crystal & space group & method & remark & ω$_{max}$(Γ) [cm^-1] \\
\hline
ordered LiHf$_{0.125}$Ti$_{0.875}$NO & Cm, No. 8 & ML-r2SCAN meta-GGA & without LO-TO splitting & 785 \\
Ba$_{2}$TeTiO$_{6}$ & P4cc, No. 103 & ML-r2SCAN meta-GGA & without LO-TO splitting & 754 \\
NbFeO$_{4}$ & P3c1, No. 158 & ML-r2SCAN meta-GGA & without LO-TO splitting & 835 \\
Si14P7Ir6Rh3 & P21 & ML-r2SCAN+rVV10 & without LO-TO splitting & 538 \\
Bi2GaZrVO9 & Cm & ML-r2SCAN+rVV10 & without LO-TO splitting & 867 \\
Li12Sc6CO17 & P21 & ML-r2SCANh & without LO-TO splitting & 1120 \\
Cs2NaP & P63/mmc & ML-r2SCAN+rVV10 & without LO-TO splitting & 206 \\
ZrCa$_{4}$N$_{4}$ & C2/c, No. 15 & ML-r2SCAN meta-GGA & without LO-TO splitting & 680 \\
Fe$_{6}$Ge$_{2}$Sn & P-62m, No. 189 & ML-r2SCAN meta-GGA & without LO-TO splitting & 318 \\
RuPtGdBa$_{3}$O$_{9}$ & C2/m, No. 12 & ML-r2SCAN meta-GGA & without LO-TO splitting & 766 \\
Cr$_{2}$MnCaF$_{8}$ & C2/m, No. 12 & ML-r2SCAN+U & without LO-TO splitting & 510 \\
WTiZnSr$_{3}$O$_{9}$ & Cm, No. 8 & ML-r2SCAN meta-GGA & without LO-TO splitting & 848 \\
Fe$_{2}$SrAs$_{2}$ & I4/mmm, No. 139 & ML-r2SCAN meta-GGA & without LO-TO splitting & 267 \\
Hf$_{2}$FeSbO$_{8}$ & C2/m, No. 12 & ML-r2SCAN+U & without LO-TO splitting & 801 \\
FeOsF6 & R-3 & ML-r2SCAN meta-GGA & without LO-TO splitting & 615 \\
Mg7Si8N22(N2) & C2/m & ML-r2SCAN meta-GGA & without LO-TO splitting & 1653 \\
InNi$_{2}$Zr$_{2}$Sb & Pm, No. 6 & ML-r2SCAN+rVV10 & without LO-TO splitting & 242 \\
SnScSrBaP & P2$_{1}$, No. 4 & ML-r2SCAN+rVV10 & without LO-TO splitting & 312 \\
NiCsBr$_{3}$ & P6$_{3}$/mmc, No. 194 & ML-r2SCAN+U+rVV10 & without LO-TO splitting & 221 \\
BiSb$_{3}$O$_{9}$ & C222$_{1}$, No. 20 & ML-r2SCAN meta-GGA & without LO-TO splitting & 836 \\
W$_{5}$Co$_{2}$Tm$_{3}$Br$_{5}$O$_{20}$ & P-1, No. 2 & ML-r2SCAN meta-GGA & without LO-TO splitting & 977 \\
FeBa$_{3}$O$_{4}$ & Pm-3m, No. 221 & ML-r2SCAN+U & without LO-TO splitting & 424 \\
Sn$_{3}$Th$_{2}$Hf$_{4}$Rb$_{8}$O$_{22}$ & Pc, No. 7 & ML-r2SCANh & without LO-TO splitting & 768 \\
Ir3Sn4 & Pnma & ML-r2SCAN meta-GGA & without LO-TO splitting & 215 \\